cubic KMnCl3 [Pm-3m], (211)-oriented surface, from the bulk band edges / ML-HSE06 / VBM depth below vacuum: 7.92 eV
tetragonal CaIr2As2 [P4/nmm], (100)-oriented surface / ML-r2SCAN / surface energy σ: 0.80 J/m^2
monoclinic AlO2(AsO3)2 [P2_1/c], (001)-oriented surface, from the bulk band edges / ML-HSE06 / VBM depth below vacuum: 9.62 eV
rhombohedral Cu6RhF12 [R-3] / ML-r2SCAN / ωp: 0.58 eV
crystalline Cr/a-HfSiO4 interface / ML-r2SCAN (remark: a learned potential made the glass; this method failed a lab check) / metal gate effective work function: 4.26 eV
rhombohedral Li2GaAlO4 [R-3m], (0001)-oriented surface / ML-r2SCAN / surface energy σ: 1.15 J/m^2
amorphous Si36Al34Hf24Zr6 oxide / ML-r²SCAN with HSE06's shift (remark: a learned potential made the glass; this method failed a lab check) / estimated band gap energy by the Tauc method: 5.87 eV
trigonal Ba3Al2Zn2Si2N8 [P3m1] / ML-r2SCAN / optical dielectric constant calculated with r2SCAN: 5.50
a-Ta0.6Si0.4O2.3/4H-SiC gate stack / ML-r²SCAN with hybrid band edges (remark: a learned potential made the glass; this method failed a lab check) / conduction band lineup (Ta0.6Si0.4O2.3 measured from 4H-SiC): 0.79 eV
Zn2CdHg3S6 [R3m] / ML-r2SCAN / ε(0): 14.7
Li2Mg2Cu [R-3m], (10-14) surface / ML-r2SCAN / work function: 3.20 eV
Ba2MgC6O6P6 [R-3], O vacancy / ML-HSE06 (remark: further charges may be stable) / (+1/0) charge transition level above the VBM: 1.28 eV
amorphous 71.8MgO·28.2In2O3 / ML-r²SCAN+rVV10 (remark: a learned potential made the glass) / E: 118 GPa
Li2FeGeO4 [Pmn21], neutral O vacancy, O-rich / ML-r2SCAN / E_f: 4.04 eV
monoclinic Sr4Al7Fe4Au [P2/c] / ML-r2SCAN / ωp: 1.88 eV
YC2/InGaP2(110) interface / ML-r2SCAN / interface energy E_int: -0.31 J/m^2
cubic ZnTe [Fm-3m], (211)-oriented surface / ML-r²SCAN+rVV10 / surface energy σ: 0.34 J/m^2
InAs [P63mc], Mg on In's site / ML-HSE06 (remark: further charges may be stable) / (0/−1) charge transition level above the VBM: 0.04 eV
orthorhombic CuAsSe2 [Pnma] / ML-r²SCAN+rVV10 (remark: without LO-TO splitting) / highest optical phonon frequency at Γ: 257 1/cm
SnSe2 monolayer in contact with Mg(0001) / ML-r²SCAN+rVV10 / unrelaxed work of adhesion: 6.53 J/m^2
tetragonal TmGeSb [I4/mmm] / ML-r2SCAN / G: 43.9 GPa
CsCeZnSe2S [P21], (012) surface / ML-r2SCAN / surface energy σ: 0.34 J/m^2
hexagonal Fe3Ga [P6_3/mmc] / ML-PBEsol / room-temperature resistivity: 24.3 μΩ cm
monoclinic Y8As3Se4 [C2/m] / ML-r2SCAN / room-temperature resistivity: 49 μΩ cm
trigonal CsYMo2O8 [P-3m1] / ML-HSE06 / optical permittivity ε_opt: 2.72
amorphous Ge10Se60S30 / ML-r2SCAN (remark: a learned potential made the glass) / εs: 6.62
VIr3/3C-SiC(001) interface / ML-r²SCAN with HSE06 band edges (remark: this method failed a lab check) / n-SBH: 0.76 eV
triclinic SrCoRhO6 [P1] / ML-r²SCAN+U / mh*: 6.8 m_0
monoclinic Sb2As4Se6S3 [Pm] / ML-HSE06 + spin-orbit coupling / mh*: 0.71 m_0
triclinic Mg14Zn10Te2As43 [P1] / ML-r²SCAN+rVV10 / incompressibility: 54 GPa
CaIn2P2(10-10) on AgScO2(01-12) / ML-r²SCAN+rVV10 (remark: this method failed a lab check) / work of separation per unit area: 0.68 J/m^2
tetragonal VRh6Sn [P4/mmm] / ML-PBEsol / estimated band gap: 0.00 eV